Machine-learning estimates, not calculations

compound	case	functional	remark	transition level below conduction band (+1/0) [eV]
α-quartz SiO2	Ga on the Si sublattice in the first coordination shell of an extra N atom between lattice sites	estimated HSE06	shallow levels aren't counted	5.92